Surrogate-model predictions

ML-predicted r2SCAN+rVV10 predicts that PdCoO₂ (011̄5) [R3̄m]/Bi₂O₃ (010) [P2₁/c] (remark: this method failed a lab check: work of separation) has a work of separation of 1.16 J/m².

ML-predicted r2SCAN+rVV10 predicts that Cu₃TaS₄ (100) [P4̄3m]/LiF (100) [Fm3̄m] has a work of separation of 0.44 J/m².